A fitted model's guesses for materials that may not exist (not first-principles results)

We ran ML-r2SCAN+rVV10 with HSE06 band edges on zirconium nitride chloride monolayer contacted by zinc(10-10) (remark: this method failed a lab check) and found that its electron barrier is 0.21 eV.